Estimates from a network trained on simulations for possibly hypothetical materials (not first-principles results):

La2Rh4Ge3As (P-4m2)
functional: ML-DFT-r2SCAN
universal anisotropy index A^U: 0.159

ZnRhPdSbSn (P4/nmm)
functional: ML-DFT-r2SCAN
universal anisotropy index A^U: 0.72